Task: estimate the ML-r2SCAN with hybrid band edges result for the a-Al0.6In0.4O1.29N0.14–4H-SiC interface (remark: a learned potential made the glass; this method failed a lab check).
Answer: electron injection barrier -1.2 eV